* ZrHf2Be3N6 (space group C2/m), T = 300 K: ML-r2SCAN meta-GGA isotopically pure lattice thermal conductivity 7.3 W/(m K)
* Si4B14P7Au7C4 (space group Pna21), temperature: 300: ML-r2SCAN+rVV10 mean lattice thermal conductivity with one isotope of each element at 300 K by the Boltzmann equation in r2SCAN 3.6 W/(m K)
* C8H2O4Br4 (space group C2/m): ML-r2SCAN meta-GGA mean lattice thermal conductivity with one isotope of each element at 300 K by the Boltzmann equation in r2SCAN 1.63 W/(m K)
* Zr3Hf9Lu16S48 (space group P21): ML-r2SCAN+rVV10 mean lattice thermal conductivity with one isotope of each element at 300 K by the Boltzmann equation in r2SCAN 2.55 W/(m K)
* Ba3ZnSi2Te7Pb4S5 (space group P1), T = 300 K: ML-r2SCAN+rVV10 isotopically pure lattice thermal conductivity 0.41 W/(m K)
* Na2HAsO4 (space group Cmc21), at 300 K: ML-r2SCAN meta-GGA isotopically pure lattice thermal conductivity 1.82 W/(m K)
* Ca2H3I (space group P-3m1), T = 300 K: ML-r2SCAN meta-GGA isotopically pure lattice thermal conductivity 1.91 W/(m K)
* ordered Hg0.25Mg0.75Se (space group Pmn21), T = 300 K: ML-r2SCAN+rVV10 isotopically pure lattice thermal conductivity 2.24 W/(m K)
* Ba2SO4F (space group P21/m), T = 300 K: ML-r2SCAN meta-GGA isotopically pure lattice thermal conductivity 1.11 W/(m K)
* InBe2LiS4 (space group P21/c): ML-r2SCAN meta-GGA mean lattice thermal conductivity with one isotope of each element at 300 K by the Boltzmann equation in r2SCAN 8.2 W/(m K)
* Fe2SmLuLi2H12 (space group P-4m2), temperature: 300: ML-r2SCAN meta-GGA mean lattice thermal conductivity with one isotope of each element at 300 K by the Boltzmann equation in r2SCAN 4.1 W/(m K)
* Al2Cu2TeS3 (space group C2): ML-r2SCAN+rVV10 mean lattice thermal conductivity with one isotope of each element at 300 K by the Boltzmann equation in r2SCAN 5.6 W/(m K)